Wherever a method is named below, the value is a machine-learned estimate of what it would give, not a calculation or measurement. Some random noise has been added.

According to ML-predicted r²SCAN, the work of separation for Co (0001) bonded to α-cristobalite-type SiO2 (101) with B at 11.0 atoms per nm² in between (remark: not checked against measurements) equals 0.5 J/m².
For the work of separation for Au (001) in contact with NaCl (001) across an interface containing 1.2e15 atoms/cm² of O (remark: this method failed a lab check: a work of adhesion's change between two substrates), the ML-predicted r²SCAN+rVV10 value is about 0.5 J/m².
This section concerns the Cd (0001)-on-Al-terminated AlB2 (0001) interface carrying 3.7 atoms/nm² of N (remark: this method has passed no lab check, and failed one on pairs that react), whose relaxed work of separation in ML-predicted r²SCAN+rVV10 is 0.73 J/m².
When Mo (110) deposited over 5.5e14 atoms/cm² of Cl on tetragonal zirconia-type ZrO2 (001) (remark: not checked against measurements) is treated with ML-predicted r²SCAN, the impurity-modified work of separation is 0.0 J/m².
Using ML-predicted r²SCAN+rVV10, we find that the relaxed interfacial work of separation for Mo (110) on B-terminated TiB2 (0001) with Cl at an areal density of 3.9 nm^-2 between them (remark: this method has passed no lab check, and failed one on pairs that react) is 1.53 J/m².
With ML-predicted r²SCAN, the relaxed work of adhesion for the interface between Sn (100) and W-terminated WC (0001) containing 0.95 ML of C (remark: not checked against measurements) is 1.67 J/m².
For the Ag (001)/TiN (110) stack with 1.3e15 atoms/cm² of S between the layers (remark: not checked against measurements), ML-predicted r²SCAN gives the relaxed separation work as about 0.55 J/m².
In the ML-predicted r²SCAN description of a film of Cu (111) on YTaO4 (010) with Al at a dose of 7.5e14 cm^-2 at the interface (remark: not checked against measurements), the relaxed interfacial work of separation is 0.98 J/m².
